| crystal | space group | theory | remark | result |
|---|---|---|---|---|
| Cs2TlH3 | C2/c | ML-r²SCAN | - | effective mass of a hole (m*h) 0.94 m0 |
| melt-quenched amorphous Fe–Co–B–C (49 at.% Fe, 11 at.% Co, 33 at.% B and 7 at.% C) | - | ML-r²SCAN | a learned potential made the glass; the modulus is about 15% above a fully relaxed glass's | Young's modulus E 219 GPa |
| In0.0625Ga0.9375N–ZnO heterointerface (substrate: GaN(0001)) | - | ML-HSE06 with spin–orbit coupling | this method failed a lab check | CBM of ZnO relative to In0.0625Ga0.9375N -0.21 eV |
| ScZn on top of a-ZrO2 | - | ML-r²SCAN | a learned potential made the glass; this method failed a lab check | effective workfunction Φ_eff 3.64 eV |